Read every value below as a machine-learned estimate of what the stated method would give, not as a calculation or measurement. Some random noise has been added.

We consider the In_Si substitutional defect at the boundary between Si(110) and a film of Ti3Cu4 (relaxed from COD 1525233) (remark: an idealized interface), for which the surrogate r2SCAN segregation energy is -1.3 eV.
With exchange and correlation described by surrogate r2SCAN, the interfacial segregation energy for one Hf atom in an interstitial position placed at the YSi-on-Ge(110) interface (remark: an idealized interface) is -2.9 eV.
Question: For Be on a host lattice site at the NiGe (MnP type)/Si(110) interface (remark: an idealized interface), what is the interface segregation energy (referenced to the dopant inside the semiconductor, negative if the best interface site attracts it) in surrogate r2SCAN? Answer: -1.5 eV.
What does surrogate r2SCAN give for the segregation energy (final minus initial energy as the dopant leaves the semiconductor interior for the best interface site) of Mo at an interstitial site at the junction of RuO2 and Si(001) (remark: an idealized interface)? -1.0 eV.
According to surrogate r2SCAN, the interfacial segregation energy (energy at the preferred interface site, taking the semiconductor interior as zero) for interstitial Hf at the Ge(001) face beneath a layer of PtGe2 (remark: an idealized interface) equals -3.8 eV.
Property: segregation energy; system: Au at an interstitial site at the boundary between Ge(111) and a film of La5Si3 (remark: an idealized interface); surrogate r2SCAN value: -2.75 eV.
